Within ML-r²SCAN+U shifted to the HSE06 gap, trigonal Cd11 O21 Sb4 (P$\bar{3}$c1, #165) is found to have a long-wavelength birefringence of 0.0150. Within ML-r²SCAN shifted to the HSE06 gap, hexagonal Ba1 Ge3 O9 Zn2 (P$\bar{6}$, #174) is found to have a long-wavelength birefringence of 0.0143. Cs4RbPdBi2 (C2/m) was studied in ML-r²SCAN+rVV10 shifted to the HSE06 gap, where its long-wavelength birefringence equals 0.73. Within ML-r²SCAN+rVV10 shifted to the HSE06 gap, triclinic C$_{12}$H$_8$Cl$_2$CoN$_4$ (P$\bar{1}$, #2) is found to have a long-wavelength birefringence of 0.31. Within ML-r²SCAN+rVV10 shifted to the HSE06 gap, triclinic H2 I8 In1 Pu1 (P$\bar{1}$, #2) is found to have a long-wavelength birefringence of 0.230. NiMgTi2O6 (P3m1) was studied in ML-r²SCAN+U shifted to the HSE06 gap, where its long-wavelength birefringence equals 0.109. monoclinic C$_4$H$_6$O$_7$Sr (P2$_1$, #4) was studied in ML-r²SCAN+rVV10 shifted to the HSE06 gap, where its long-wavelength birefringence equals 0.059. Within ML-r²SCAN+rVV10 shifted to the HSE06 gap, trigonal Br9 C2 Rb3 (P$\bar{3}$m1, #164) is found to have a long-wavelength birefringence of 0.100. monoclinic S2 Te1 (P2, #3) was studied in ML-r²SCAN+rVV10 shifted to the HSE06 gap, where its long-wavelength birefringence equals 0.56. orthorhombic bismuth platinum tantalum oxide BiPt$_2$TaO$_8$ (Cmmm, #65) was studied in ML-r²SCAN+U shifted to the HSE06 gap, where its long-wavelength birefringence equals 0.259. Within ML-r²SCAN shifted to the HSE06 gap, Eu2CrH7 (C2/c) is found to have a long-wavelength birefringence of 0.136. AlSe2 (P1) was studied in ML-r²SCAN+rVV10 shifted to the HSE06 gap, where its long-wavelength birefringence equals 0.43.